Estimated by a model fitted to DFT

Crystal  Theory  Remark  W_sep [J/m^2]
PdGa(100)/SrNbO3(010) interface  ML-predicted r²SCAN+rVV10  -  1.59
rhombohedral GeTe(11-20)/KDyS2(10-14) interface  ML-predicted r²SCAN+rVV10  -  0.42
Zr3AlN(001)/In(101) interface  ML-predicted r²SCAN+rVV10  -  2.3
I41md NbAs(001) on Cmc21 Rb2S3(010)  ML-predicted r²SCAN+rVV10  this method failed a lab check: work of separation  3.01
TbHg(100)/Pm(0001) interface  ML-predicted r²SCAN+rVV10  -  2.35
NbTe2(20-1)/Nb(100) interface  ML-predicted r²SCAN+rVV10  -  2.48
CdTe(111)B/BaCl2(001) interface  ML-predicted r²SCAN+rVV10  -  0.49
La(001) bonded to ZrO2-terminated BaZrO3(001)  ML-predicted r²SCAN+rVV10  this method failed a lab check: a work of adhesion's change between two substrates  1.67